Surrogate-model predictions

{"compound": "rock-salt MgO", "system": "Cu_Mg-Te_O complex", "method": "ML-estimated HSE06", "binding energy (positive if they attract) (between neutral defects) [eV]": 1.16}
{"compound": "ZnO", "space_group": "P63mc", "system": "interstitial Cr diffusion, wurtzite, charge +1", "method": "ML-r2SCAN", "diffusion barrier [eV]": 0.67}
{"compound": "bixbyite Y2O3", "system": "nearest-neighbor pair of a P_Y substitution and Cu on the Y site", "method": "estimated HSE06", "complex binding energy with E_F at the conduction band's bottom [eV]": -0.6}
{"compound": "rhombohedral LaAlO3", "system": "tungsten at an aluminum site paired with a potassium atom at an interstitial site", "method": "ML-estimated HSE06", "binding energy of the pair in charge state +1 [eV]": 0.15}
{"compound": "C", "space_group": "Fd-3m", "system": "1NN complex of a single In atom replacing C with the Co-on-C substitution", "method": "surrogate HSE06", "association energy for Co_C(+1) + In_C(+1) → Co_C–In_C(+2) [eV]": 3.46}
{"compound": "anatase TiO2", "system": "nearest-neighbour configuration of one Nb atom in place of a host Ti atom and Ta substituting for Ti", "method": "ML-predicted HSE06", "binding energy, neutral complex from neutral partners [eV]": -0.11}
{"compound": "4H-SiC", "space_group": "P63mc", "system": "complex of Mg at a Si site and a Cr atom at an interstitial site", "method": "ML-predicted HSE06", "binding energy (positive if they attract) (Fermi level at the conduction band's bottom) [eV]": 0.92}
{"compound": "β-Si3N4", "system": "Ga on Si's site next to a vacancy of Si", "method": "surrogate HSE06", "binding energy with the Fermi level at mid-gap [eV]": -0.79}